Machine-learning estimates, not calculations

Crystal  Functional  Remark  Work of separation [J/m²]
tetragonal FePt (101)/half-Heusler HoNiSb (110) interface  ML-r²SCAN+rVV10  this method failed a lab check: work of separation  2.68
D8m W₅Si₃ (101)/orthorhombic Mo₂C (010) interface  ML-r²SCAN+rVV10  -  5.5
tetragonal NbAs (001)/delafossite PtCoO₂ (112̄0) interface  ML-r²SCAN+rVV10  -  4.6
hexagonal Sr (101̄0)/tetragonal FePt (101) interface  ML-r²SCAN+rVV10  -  2.44
cubic YB₆ (110)/cubic BaMoO₃ (100) interface  ML-r²SCAN+rVV10  -  2.73
I4/mmm MoSi2(001) on Fm-3m Al(110)  ML-r²SCAN+rVV10  -  2.41
orthorhombic Ag₃Sn (001)/orthorhombic AuSn₄ (001) interface  ML-r²SCAN+rVV10  -  1.09
body-centered cubic Na (111)/hexagonal Ru (0001) interface  ML-r²SCAN+rVV10  -  1.6
tetragonal CuAu (101)/cubic CuI (100) interface  ML-r²SCAN+rVV10  this method failed a lab check: work of separation  0.82
α-Ta (110)/4H SiC (101̄0) interface  ML-r²SCAN+rVV10  this method failed a lab check: work of separation  3.91
hexagonal Nb₂GaC (0001)/cubic Pd₁₃Te₃ (111) interface  ML-r²SCAN+rVV10  -  4.47
cubic BaSnO₃ (100)/matlockite-type NdOCl (001) interface  ML-r²SCAN+rVV10  -  0.62
hexagonal CrSb (101̄0)/cubic GaN (111)B interface  ML-r²SCAN+rVV10  this method failed a lab check: work of separation  1.89
cubic SrTiO₃ (110)/hexagonal TlInS₂ (101̄2) interface  ML-r²SCAN+rVV10  -  0.88
tetragonal NbAs (001)/rhombohedral RbSmO₂ (101̄1) interface  ML-r²SCAN+rVV10  this method failed a lab check: work of separation  1.12
L12 ThRh₃ (100)/rhombohedral Ba₂NF (011̄2) interface  ML-r²SCAN+rVV10  this method failed a lab check: work of separation  0.87
hexagonal Ru₇B₃ (101̄0)/hexagonal MgB₂ (101̄1) interface  ML-r²SCAN+rVV10  -  3.9
hexagonal NbB₂ (101̄1)/tetragonal Zr₃Te (110) interface  ML-r²SCAN+rVV10  -  4.01
Fd-3m LaPt2(100) on Pnnm CrB4(101)  ML-r²SCAN+rVV10  -  3.09
hexagonal TaS₂ (0001)/Mn5Si3-type Y₅Si₃ (101̄0) interface  ML-r²SCAN+rVV10  -  2.78
β-Co (111)/rhombohedral B₁₃C₂ (0001) interface  ML-r²SCAN+rVV10  -  4.11
P21/m TaSe3(001) on Fm-3m PrH2(111)  ML-r²SCAN+rVV10  -  1.48
fcc Cu (111)/orthorhombic Ag₅SbS₄ (010) interface  ML-r²SCAN+rVV10  this method failed a lab check: work of separation  1.49
La(001) on CaWO4(112) (scheelite structure)  ML-r²SCAN+rVV10  this method failed a lab check: a work of adhesion's change between two substrates  1.19